- AgGeF3 in P213: ML-DFT-HSE06 predicted band gap 4.66 eV
- Au(001) on Ca-ended CaZrO3(010) (orthorhombic perovskite structure): ML-r²SCAN+rVV10 with HSE06 band edges φ_Bn 2.83 eV
- AlScSi in No. 62: ML-DFT-r2SCAN predicted band gap 0.00 eV
- Ag6Er9Nd5 in No. 87: ML-DFT-r2SCAN formation energy -0.15 eV/atom
- Ba35PdO36 in Amm2: ML-DFT-r2SCAN modulus of rigidity (G) 32.0 GPa
- Ni7CaSr2B2 in No. 166: ML-DFT-r2SCAN modulus of rigidity (G) 51 GPa
- In2AgPSe2 in No. 119, Sr_Ag center: ML-DFT-HSE06 (remark: further charges may be stable) (+/0) level relative to the valence band maximum 0.85 eV
- junction between Al0.1875Ga0.8125As0.25P0.75 and In0.0625Al0.4375Ga0.5As (substrate: GaAs(001)): ML-HSE06 + spin-orbit coupling (remark: this method failed a lab check) hole barrier from Al0.1875Ga0.8125As0.25P0.75 into In0.0625Al0.4375Ga0.5As -0.10 eV
- AlAg5Cs6As2Te2S2 in No. 49: ML-DFT-HSE06 predicted band gap 2.20 eV
- YLa3Ca6Sb2P6 in No. 166: ML-r²SCANh predicted band gap 0.59 eV
- Ba5La19Bi3S29 in P1, (001) surface: ML-r²SCAN+rVV10 surface formation energy 0.69 J/m^2
- amorphous Sb29Si5Te56S10: ML-r²SCAN+rVV10 (remark: a learned potential made the glass) formation energy -0.04 eV/atom
- junction between Ga0.5Al0.5As and Al0.625In0.375As (substrate: GaAs(001)): ML-HSE06 + spin-orbit coupling (remark: this method failed a lab check) electron barrier from Al0.5Ga0.5As into In0.375Al0.625As -0.16 eV
- AuCoAg2(111) surface in No. 225: ML-DFT-r2SCAN vacuum work function 4.52 eV
- Fe4C13O12S4(010) surface in No. 2, from the bulk band edges: ML-DFT-HSE06 ionization potential 6.81 eV
- stack of two TaSe2 monolayers: ML-r²SCAN+rVV10 (remark: this method failed a lab check) interlayer separation energy 0.359 J/m^2
- C28H20N2 in No. 2: ML-DFT-HSE06 predicted band gap 2.48 eV
- SnIrV6 in No. 200: ML-DFT-r2SCAN formation energy -0.28 eV/atom
- ScY2As2 in No. 127: ML-DFT-r2SCAN average linear thermal expansivity at room temperature 11.2 ppm/°C
- SrMgCdGa in Pm-3m, (111) surface: ML-DFT-r2SCAN vacuum work function 3.12 eV
- amorphous Ge45In50S5: ML-DFT-r2SCAN (remark: a learned potential made the glass) low-frequency dielectric constant 27.6
- HfB2O5(100) surface in No. 15: ML-RPBE E_ads(H) from RPBE 1.65 eV
- amorphous GaNdO3 on monolayer WSe2: ML-r²SCAN with hybrid band edges (remark: a learned potential made the glass; this method failed a lab check; 4f levels left out) electron barrier from WSe2 into GaNdO3 1.70 eV
- Pd2RuYB in No. 123: ML-DFT-r2SCAN plasma energy 2.08 eV